Surrogate-model predictions

At the ML-estimated HSE06 level, B on Ga's site next to C on O's site in monoclinic Ga2O3 (remark: shallow levels aren't counted) shows a +2/0 thermodynamic level below the CBM of 1.4 eV.
According to estimated HSE06, the F_C-C_i pair in 4H-SiC (remark: shallow levels aren't counted) has a E_C − ε(0/-1) of 0.51 eV.